Neither calculated nor measured, every value below is a machine-learned model's estimate of what the named method would find. Some random noise has been added.

Surrogate HSE06 puts the defect-pair binding energy for Na occupying one Hf site next to the Bi-on-Hf substitution in monoclinic HfO2 (remark: all defects neutral) at about 3.9 eV.
In surrogate r2SCAN, the energy of segregation (dopant at the optimal interface site minus dopant in the semiconductor) associated with the Ta_i defect sitting between the Sc3Si5 film and the Si(001) surface (remark: an idealized interface) is about -1.89 eV.
Based on surrogate r2SCAN, the bulk-to-interface segregation energy for the Ru interstitial in the interfacial region of Sn/Si(001) (remark: an idealized interface) is estimated at -1.6 eV.
According to surrogate r2SCAN, the dopant segregation energy for Ti3Cu4 on SiGe(001) with the Mn interstitial at the interface (remark: an idealized interface) equals -2.40 eV.
For the interstitial binding energy (relative to the existing neutral cluster and a distant neutral interstitial, positive if bound) for a single Nb interstitial bound to a vacancy with one C on neighbouring lattice sites in Si (Fd-3m), the surrogate HSE06 value is about 3.7 eV.
